ML-r2SCAN gives a largely disordered AlCd electrode on a-HfO₂ (remark: a learned potential made the glass) an unrelaxed interfacial separation energy per unit area of 1.81 J/m^2.

ML-r2SCAN gives a crystalline TiN electrode on a-Al₂O₃, with 4.5 interfacial O atoms per nm² (remark: a learned potential made the glass) an unrelaxed interfacial separation energy per unit area of 4.01 J/m^2.

ML-r2SCAN predicts that a crystalline Sr₃Be electrode on a-HfO₂ (remark: a learned potential made the glass) has an unrelaxed interfacial separation energy per unit area of 2.76 J/m^2.

ML-r2SCAN gives a CdSi₃ electrode on a-HfSiO₄ (remark: a learned potential made the glass) an unrelaxed interfacial separation energy per unit area of 0.92 J/m^2.

ML-r2SCAN predicts that a largely disordered CrRu electrode on a-Al₂O₃, with 2 interfacial O atoms per nm² (remark: a learned potential made the glass) has an unrelaxed interfacial separation energy per unit area of 2.26 J/m^2.

ML-r2SCAN predicts that an IrNi electrode on a-HfO₂ (remark: a learned potential made the glass) has an unrelaxed interfacial separation energy per unit area of 2.08 J/m^2.

ML-r2SCAN predicts that crystalline Mo3Al on amorphous Al2O3 (remark: a learned potential made the glass) has an unrelaxed interfacial separation energy per unit area of 1.97 J/m^2.

ML-r2SCAN gives MoPd on amorphous HfSiO4 (remark: a learned potential made the glass) an unrelaxed interfacial separation energy per unit area of 0.89 J/m^2.

ML-r2SCAN predicts that a W₃Ga electrode on a-Al₂O₃, with 7 interfacial O atoms per nm² (remark: a learned potential made the glass) has an unrelaxed interfacial separation energy per unit area of 1.93 J/m^2.

ML-r2SCAN predicts that an Ir₃Mn electrode on a-Al₂O₃ (remark: a learned potential made the glass) has an unrelaxed interfacial separation energy per unit area of 1.56 J/m^2.

ML-r2SCAN gives Hf3Be on amorphous ZrO2 (remark: a learned potential made the glass) an unrelaxed interfacial separation energy per unit area of 4.40 J/m^2.

ML-r2SCAN predicts that a crystalline Hf₃Be electrode on a-HfO₂ (remark: a learned potential made the glass) has an unrelaxed interfacial separation energy per unit area of 4.02 J/m^2.

ML-r2SCAN predicts that crystalline Mo3Pt on amorphous ZrO2 (remark: a learned potential made the glass) has an unrelaxed interfacial separation energy per unit area of 2.97 J/m^2.

ML-r2SCAN gives a largely disordered PbHf electrode on a-HfO₂ (remark: a learned potential made the glass) an unrelaxed interfacial separation energy per unit area of 2.14 J/m^2.

ML-r2SCAN predicts that a HfMn electrode on a-Al₂O₃, with 7 interfacial O atoms per nm² (remark: a learned potential made the glass) has an unrelaxed interfacial separation energy per unit area of 2.82 J/m^2.

ML-r2SCAN predicts that a Ta₃Ti electrode on a-HfO₂, with 2 interfacial O atoms per nm² (remark: a learned potential made the glass) has an unrelaxed interfacial separation energy per unit area of 3.57 J/m^2.

ML-r2SCAN gives a BaV electrode on a-ZrO₂ (remark: a learned potential made the glass) an unrelaxed interfacial separation energy per unit area of 2.87 J/m^2.

ML-r2SCAN gives a crystalline W₃ZrN₄ electrode on a-SiO₂ (remark: a learned potential made the glass) an unrelaxed interfacial separation energy per unit area of 0.74 J/m^2.

ML-r2SCAN gives an AuSb electrode on a-ZrO₂, with 4.5 interfacial O atoms per nm² (remark: a learned potential made the glass) an unrelaxed interfacial separation energy per unit area of 2.30 J/m^2.

ML-r2SCAN gives crystalline Sr on amorphous Al2O3 (remark: a learned potential made the glass) an unrelaxed interfacial separation energy per unit area of 2.72 J/m^2.

ML-r2SCAN predicts that crystalline Nb3Ru on amorphous HfSiO4 with 2 O/nm² between them (remark: a learned potential made the glass) has an unrelaxed interfacial separation energy per unit area of 2.04 J/m^2.

ML-r2SCAN predicts that a Mo₃Ba electrode on a-Al₂O₃ (remark: a learned potential made the glass) has an unrelaxed interfacial separation energy per unit area of 1.88 J/m^2.

ML-r2SCAN gives crystalline MoAlN2 on amorphous ZrO2 (remark: a learned potential made the glass) an unrelaxed interfacial separation energy per unit area of 2.81 J/m^2.

ML-r2SCAN gives Ni3W on amorphous SiO2 (remark: a learned potential made the glass) an unrelaxed interfacial separation energy per unit area of 0.68 J/m^2.